Estimates for ideal, clean interfaces

IrAs3(110) [Im-3] on a Cu2O(110) [Pn-3m] substrate was studied in surrogate r²SCAN+rVV10, where its work of separation equals 1.7 J/m².
LaRh2(100) [Fd-3m] on a Zr3O(10-11) [R-3c] substrate was studied in surrogate r²SCAN+rVV10, where its work of separation equals 4 J/m².
Within surrogate r²SCAN+rVV10, Ru5Si3(110) [Pbam] on a LaOF(100) [P4/nmm] substrate (remark: this method failed a lab check: work of separation) is found to have a work of separation of 1.5 J/m².
Within surrogate r²SCAN+rVV10, P-31c Ti3O(10-10) on P63/mmc Tb(10-11) is found to have a work of separation of 3 J/m².
Cu(111) [Fm-3m] on a RbTbSe2(10-14) [R-3m] substrate was studied in surrogate r²SCAN+rVV10 (remark: this method failed a lab check: work of separation), where its work of separation equals 0.9 J/m².
Ba2CaWO6(001) [I4/m] on an AlNbO4(001) [C2/m] substrate was studied in surrogate r²SCAN+rVV10, where its work of separation equals 1.1 J/m².
Na(100) [Im-3m] on a Ni(110) [Fm-3m] substrate was studied in surrogate r²SCAN+rVV10, where its work of separation equals 1.5 J/m².
Within surrogate r²SCAN+rVV10, Pd20Te7(11-20) [R-3] on a SrPd2(100) [Fd-3m] substrate is found to have a work of separation of 2.2 J/m².
Fd-3m LaPt2(110) on Fm-3m Co2FeAl(110) was studied in surrogate r²SCAN+rVV10, where its work of separation equals 3.3 J/m².
Within surrogate r²SCAN+rVV10, KBr(100) [Fm-3m] on a ZnF2(110) [P42/mnm] substrate is found to have a work of separation of 0.4 J/m².
PdTe(10-10) [P63/mmc] on a TmAu(100) [Pm-3m] substrate was studied in surrogate r²SCAN+rVV10, where its work of separation equals 2.7 J/m².
Within surrogate r²SCAN+rVV10, IrGe(001) [Pnma] on a FeAs2(010) [Pnnm] substrate (remark: this method failed a lab check: work of separation) is found to have a work of separation of 1.9 J/m².